These calculated values have been blurred a little, so none is exact

1. sapphire (Al2O3), Ga_Al substitution beside C at an Al site: approximate HSE06 (remark: C_Al–Ga_Al(-5) can rearrange into a lower defect; C_Al–Ga_Al(-5) has rearranged away from the named sites; the host may rearrange around C_Al–Ga_Al(-5); some electrons of C_Al–Ga_Al(-5) may be the host's own; C_Al–Ga_Al(-5) may not be converged; the host may rearrange around C_Al(-3); some electrons of Ga_Al(-2) may be the host's own) equilibrium binding energy at the conduction band's bottom 1.91 eV
2. monoclinic ZrO2, one Hf atom in place of a host Zr atom with Cl at a site normally held by O as its nearest neighbour: approximate HSE06 (remark: Cl_O–Hf_Zr(+3) has rearranged away from the named sites; the host may rearrange around Cl_O–Hf_Zr(+3); the host may rearrange around Cl_O(+3)) pair binding energy (Cl_O(+3) + Hf_Zr(0) → Cl_O–Hf_Zr(+3)) -0.08 eV